A fitted model's guesses for real and hypothetical materials

| crystal | symmetry | system | functional | remark | result |
|---|---|---|---|---|---|
| 1L-BiOCl supported on W(111) | - | - | ML-r2SCAN+rVV10 with HSE06 band edges | this method failed a lab check | Schottky barrier Φ_n -0.5 eV |
| Sc3Si5 on top of SiGe(100) | - | - | ML-r²SCAN | - | specific interfacial energy 0.8 J/m2 |
| rhombohedral arsenic | No. 166 | Si as a dilute alloying solute | ML-r2SCAN+rVV10 | - | dissolution energy from the elemental solute 0.4 eV |
| Ni(001) on NaCl(110) (rock salt structure) | - | - | ML-r2SCAN+rVV10 with HSE06 band edges | - | Schottky barrier Φ_n 2.3 eV |